A fitted model's guesses for known or invented materials:

Calculations on CuNb on amorphous ZrO2 with ML-DFT-r2SCAN (remark: a learned potential made the glass; this method failed a lab check) yield an eWF of 3.98 eV. Calculations on Tc3Pt on amorphous ZrO2 with ML-DFT-r2SCAN (remark: a learned potential made the glass; this method failed a lab check) yield an eWF of 4.41 eV. With ML-DFT-r2SCAN, we obtain for NbGa on amorphous ZrO2 (remark: a learned potential made the glass; this method failed a lab check) an eWF of 4.07 eV. Calculations on largely disordered Pb3In on amorphous ZrO2 with ML-DFT-r2SCAN (remark: a learned potential made the glass; this method failed a lab check) yield an eWF of 4.03 eV. With ML-DFT-r2SCAN, we obtain for Tl3Sn on amorphous ZrO2 with 4.5 O/nm² between them (remark: a learned potential made the glass; this method failed a lab check) an eWF of 4.76 eV. With ML-DFT-r2SCAN, we obtain for the interface between ZrTi and a-Al2O3 (remark: a learned potential made the glass; this method failed a lab check) an eWF of 3.70 eV. Calculations on the interface between largely disordered Zr3Mo and a-HfO2, interfacial oxygen 7 nm⁻² with ML-DFT-r2SCAN (remark: a learned potential made the glass; this method failed a lab check) yield an eWF of 3.47 eV. Calculations on the interface between largely disordered Cu3La and a-HfO2 with ML-DFT-r2SCAN (remark: a learned potential made the glass; this method failed a lab check) yield an eWF of 3.47 eV. Calculations on crystalline NbTiC2 on amorphous SiO2 with ML-DFT-r2SCAN (remark: a learned potential made the glass; this method failed a lab check) yield an eWF of 4.04 eV. Calculations on the interface between Fe3Ni and a-ZrO2 with ML-DFT-r2SCAN (remark: a learned potential made the glass; this method failed a lab check) yield an eWF of 4.29 eV. With ML-DFT-r2SCAN, we obtain for crystalline TiMoN2 on amorphous ZrO2 (remark: a learned potential made the glass; this method failed a lab check) an eWF of 3.75 eV. With ML-DFT-r2SCAN, we obtain for Au3Sc on amorphous ZrO2 (remark: a learned potential made the glass; this method failed a lab check) an eWF of 3.97 eV. Calculations on Ag3Ba on amorphous HfO2 with ML-DFT-r2SCAN (remark: a learned potential made the glass; this method failed a lab check) yield an eWF of 3.33 eV. Calculations on the interface between crystalline Zr3Nb and a-HfO2 with ML-DFT-r2SCAN (remark: a learned potential made the glass; this method failed a lab check) yield an eWF of 3.59 eV. Calculations on crystalline W3Rh on amorphous Al2O3 with ML-DFT-r2SCAN (remark: a learned potential made the glass; this method failed a lab check) yield an eWF of 4.53 eV. With ML-DFT-r2SCAN, we obtain for ZrSi on amorphous ZrO2 (remark: a learned potential made the glass; this method failed a lab check) an eWF of 3.76 eV. With ML-DFT-r2SCAN, we obtain for the interface between crystalline Ag3Ni and a-ZrO2, interfacial oxygen 2 nm⁻² (remark: a learned potential made the glass; this method failed a lab check) an eWF of 4.89 eV. Calculations on the interface between Mg3Ca and a-Al2O3 with ML-DFT-r2SCAN (remark: a learned potential made the glass; this method failed a lab check) yield an eWF of 3.32 eV. Calculations on crystalline Au3WN4 on amorphous HfO2 with ML-DFT-r2SCAN (remark: a learned potential made the glass; this method failed a lab check) yield an eWF of 4.54 eV. With ML-DFT-r2SCAN, we obtain for the interface between largely disordered Cd3Ca and a-ZrO2 (remark: a learned potential made the glass; this method failed a lab check) an eWF of 3.54 eV. With ML-DFT-r2SCAN, we obtain for the interface between crystalline TaWN2 and a-Al2O3 (remark: a learned potential made the glass; this method failed a lab check) an eWF of 4.83 eV. Calculations on largely disordered Tc3Sr on amorphous HfO2 with ML-DFT-r2SCAN (remark: a learned potential made the glass; this method failed a lab check) yield an eWF of 3.44 eV. With ML-DFT-r2SCAN, we obtain for crystalline HfTi on amorphous Al2O3 (remark: a learned potential made the glass; this method failed a lab check) an eWF of 3.60 eV. With ML-DFT-r2SCAN, we obtain for crystalline In3TiN4 on amorphous Al2O3 with 4.5 O/nm² between them (remark: a learned potential made the glass; this method failed a lab check) an eWF of 4.89 eV.